Crystal & Space group & Functional & Widest phonon gap [cm-1] \\
\hline
Eu$_{4}$Si$_{2}$BrCl$_{3}$O$_{6}$ & I4/m, tetragonal & ML-r2SCAN & 259 \\
BaAlN & P4/nmm, tetragonal & ML-r2SCAN & 144 \\